Values estimated by a neural network for possibly hypothetical materials:

La2Mo3O12 (001) in #32, from the bulk band edges | ML-r2SCAN | electron affinity χ 4.62 eV
Fr7I25K2PdSn7 (01-12) in #146, from the bulk band edges | ML-HSE06 | electron affinity χ 3.90 eV
Rb3AlO3 in P21/c, (10-2) surface, from the bulk band edges | ML-HSE06 | electron affinity χ -0.91 eV
GeS7Sb4 (101) in #11, from the bulk band edges | ML-HSE06 | electron affinity χ 4.35 eV
AlLaO3 (10-11) in #167, from the bulk band edges | ML-HSE06 | electron affinity χ 1.40 eV
GdN5Si3 (001) in #19, from the bulk band edges | ML-HSE06 | electron affinity χ 1.37 eV
BaBr4H6Mo2O7Te7 (011) in #2, from the bulk band edges | ML-r²SCAN+rVV10 | electron affinity χ 4.47 eV
P6S18Th4 (-111) in #2, from the bulk band edges | ML-HSE06 | electron affinity χ 3.60 eV